Surrogate-model predictions for possibly hypothetical materials

With ML-r2SCAN, we obtain for triclinic NaNd(SO4)2 (#2) (calculated at 300 K) a phonon thermal conductivity of the isotopically pure crystal of 1.34 W/m-K. With ML-r2SCAN, we obtain for rhombohedral Rb3VO3Se (#161) a κ_L (avg., isotopically pure, 300 K, r2SCAN-BTE) of 0.52 W/m-K. With ML-r2SCAN, we obtain for trigonal CsBC2F8 (#147) (calculated at 300 K) a phonon thermal conductivity of the isotopically pure crystal of 0.67 W/m-K. Calculations on RbYMgSiSe2O9 (P-1) with ML-r2SCAN yield a κ_L (avg., isotopically pure, 300 K, r2SCAN-BTE) of 1.81 W/m-K. With ML-r2SCAN, we obtain for Ca3As4 (Fdd2) (temperature: 300) a κ_L (avg., isotopically pure, 300 K, r2SCAN-BTE) of 2.02 W/m-K. With ML-r2SCAN, we obtain for monoclinic AgMg3(GeO3)4 (#5) (calculated at 300 K) a phonon thermal conductivity of the isotopically pure crystal of 3.9 W/m-K. Calculations on tetragonal SrZnAsF (#129) (calculated at 300 K) with ML-r2SCAN yield a phonon thermal conductivity of the isotopically pure crystal of 4.5 W/m-K. With ML-r2SCAN+U, we obtain for trigonal BiMnPO6 (#149) (calculated at 300 K) a phonon thermal conductivity of the isotopically pure crystal of 6.4 W/m-K. With ML-r2SCAN, we obtain for Zn4B6O12Te (I-43m) (at 300 K) a phonon thermal conductivity of the isotopically pure crystal of 16.9 W/m-K. Calculations on cubic Ba2ScRuO6 (#225) (calculated at 300 K) with ML-r2SCAN yield a phonon thermal conductivity of the isotopically pure crystal of 9.8 W/m-K. With ML-r2SCAN+rVV10, we obtain for monoclinic CsRbBa2V2Te8 (#12) (calculated at 300 K) a phonon thermal conductivity of the isotopically pure crystal of 0.291 W/m-K. With ML-r2SCAN+rVV10, we obtain for Cd3Te2S (Cc) (temperature: 300) a κ_L (avg., isotopically pure, 300 K, r2SCAN-BTE) of 3.3 W/m-K. Calculations on monoclinic KNaWS4 (#11) (calculated at 300 K) with ML-r2SCAN yield a phonon thermal conductivity of the isotopically pure crystal of 0.49 W/m-K. With ML-r2SCAN, we obtain for trigonal CaHfTeO6 (#163) (calculated at 300 K) a phonon thermal conductivity of the isotopically pure crystal of 6.4 W/m-K. Calculations on monoclinic La3WO7 (#11) (calculated at 300 K) with ML-r2SCAN+U yield a phonon thermal conductivity of the isotopically pure crystal of 2.37 W/m-K. With ML-r2SCAN, we obtain for LiBaAlF6 (P21/c) (temperature: 300) a κ_L (avg., isotopically pure, 300 K, r2SCAN-BTE) of 1.26 W/m-K. With ML-r2SCAN, we obtain for monoclinic HSQ (H2Si2O3) (#5) a κ_L (avg., isotopically pure, 300 K, r2SCAN-BTE) of 4.3 W/m-K. With ML-r2SCAN, we obtain for orthorhombic Ba2YInSe5 (#36) a κ_L (avg., isotopically pure, 300 K, r2SCAN-BTE) of 1.63 W/m-K. With ML-r2SCAN, we obtain for monoclinic Al15Si8SbSe8 (#5) (temperature: 300) a κ_L (avg., isotopically pure, 300 K, r2SCAN-BTE) of 13.8 W/m-K. With ML-r2SCAN, we obtain for hexagonal Rb6VRe3AuO12 (#193) (calculated at 300 K) a phonon thermal conductivity of the isotopically pure crystal of 1.16 W/m-K. With ML-r2SCAN+rVV10, we obtain for orthorhombic SbOF3 (#39) (calculated at 300 K) a phonon thermal conductivity of the isotopically pure crystal of 2.46 W/m-K. Calculations on orthorhombic ZnTiSiO5 (#70) (calculated at 300 K) with ML-r2SCAN yield a phonon thermal conductivity of the isotopically pure crystal of 3.23 W/m-K. Calculations on SrZn4CdGe2S8 (P1) (at 300 K) with ML-r2SCAN yield a phonon thermal conductivity of the isotopically pure crystal of 1.70 W/m-K. With ML-r2SCAN, we obtain for monoclinic AcCrSbO6 (#9) a κ_L (avg., isotopically pure, 300 K, r2SCAN-BTE) of 4.6 W/m-K.